# Approximate values from a learned model for possibly hypothetical materials (not first-principles results)

We ran ML-r²SCAN and HSE06 on Gd(SeO₃)Br [Pnma] and found that its strongest infrared line's intensity is 1084 km/mol.